Approximate values from a learned model for known or invented materials.

Q: What does ML-r2SCAN with HSE06 band edges give for a substitutional N impurity at the S site (NS) in rhombohedral ordered ZnSe0.75S0.25 (R3m) (under the most favorable growth conditions for the defect) (remark: further charges may be stable)?
A: The formation energy for EF in the middle of the band gap is 1.56 eV.

Q: What does ML-r2SCAN and r2SCAN+rVV10 give for rhombohedral Bi3ScS6 (R-3)?
A: The electronic part of the relative permittivity (εel) is 9.4.

Q: What does ML-r2SCAN meta-GGA give for a NbPt2 contact to c-BN(001)?
A: The interfacial energy is 4.16 J/m².

Task: estimate the ML-r2SCAN meta-GGA result for tetragonal Ga2CuGeSb3Pd7Pt12 (P4/mmm).
Answer: E_form -0.37 eV per atom

Task: estimate the ML-DD-RSH-CAM result for a substitutional Sb impurity at the Sn site (SbSn) in triclinic In4Sn3O12 (P1) (remark: further charges may be stable).
Answer: charge-state transition level (+/0) referenced to the VBM 3.77 eV

Task: estimate the ML-r2SCAN meta-GGA result for monoclinic Tl2Mn3S4 (P2/c) (temperature: 300 K).
Answer: lattice thermal conductivity κl in the absence of isotopic disorder 0.56 W/mK

Task: estimate the ML-r2SCAN meta-GGA result for Ba14Sr3Zn4Si8O42 (C2).
Answer: ε∞ (r2SCAN) 3.45

Task: estimate the ML-r2SCAN+rVV10 result for trigonal Li3ScO3 (P3).
Answer: predicted energy gap 4.90 eV